A fitted model's guesses for materials that may not exist.

[ML-r2SCAN+rVV10 with HSE06 band edges] I-42d CuBSe2(101) on Pbca HfO2(011), fit 2: band offset VBM(CuBSe2) − VBM(HfO2) = 3.1 eV
[ML-r2SCAN+rVV10 with HSE06 band edges] cubic AlP(110) on a hexagonal InGaO3(0001) substrate: band offset VBM(AlP) − VBM(InGaO3) = 2.5 eV